Compound  Symmetry  System  Functional  Work function φ [eV]
ScMoU<sub>2</sub> (10-12) surface  P6<sub>3</sub>/mmc  -  ML-r2SCAN  3.5
Y<sub>2</sub>AsGe<sub>6</sub> (001) surface  C2/m  -  ML-r2SCAN  5.0
Mg<sub>2</sub>Rh<sub>3</sub>P (0001) surface  R-3m  -  ML-r2SCAN  3.5
Ag<sub>2</sub>AsSe<sub>3</sub> (112) surface  Pnma  -  ML-r2SCAN+rVV10  5.2
Pt3Se4  P2/m  (111) surface  ML-r2SCAN+D4  5.2
Pd10Al3Sb3  P-62m  (10-10) surface  ML-r2SCAN  4.7
NiGe  Cmme  (001) surface  ML-r2SCAN  4.6
Sc3Bi2Se  C2/m  (40-1) surface  ML-r2SCAN+rVV10  3.7